Task: estimate the ML-DFT (r2SCAN) result for Hg2InTiSi2O9F (space group P1).
Answer: strongest infrared line's intensity 2288 km/mol

Task: estimate the ML-DFT (r2SCAN) result for Ho<sub>3</sub>CuSi<sub>2</sub>Ag<sub>2</sub>S<sub>10</sub> (space group P-1).
Answer: strongest infrared line's intensity 959 km/mol

Q: What does ML-DFT (r2SCAN) give for Pb<sub>2</sub>P<sub>2</sub>O<sub>5</sub> (space group P1)?
A: The strongest infrared line's intensity is 1470 km/mol.

Q: What does ML-r2SCAN+U and HSE06 give for V<sub>9</sub>Ge<sub>3</sub>Bi<sub>3</sub>S<sub>13</sub>O<sub>6</sub> (space group Pnma)?
A: The strongest infrared line's intensity is 1634 km/mol.